Learned estimates of DFT results (not simulated directly).

At the ML-HSEsol level, ordered ZnSe0.25S0.75 in Pmn21, #31 shows an electronic part of the relative permittivity (εel) of 5.40.